Properties predicted by machine learning

At the ML-r²SCAN level, a Bi₃Ru/a-Al₂O₃ gate stack (remark: a learned potential made the glass) shows a work of separation with slabs frozen at the interface geometry of 0.15 J/m². At the ML-r²SCAN level, amorphous 48.3B₂O₃·21.2Al₂O₃·30.5ZrO₂ (remark: a learned potential made the glass) shows a static dielectric constant of 7.47. According to ML-r²SCAN, SmSi₄Ag₅ [P4/mmm] has a resistivity ρ at 300 K of 18.2 uOhm cm. At the ML-HSE06 with spin–orbit coupling level, an AlGaAs (Al fraction 0.5)/ZnSSe (Se fraction 0.125) heterostructure, pseudomorphic on GaAs(001) (remark: this method failed a lab check) shows a conduction-band offset (ZnS₀.₈₇₅Se₀.₁₂₅ minus Al₀.₅Ga₀.₅As) of -0.31 eV.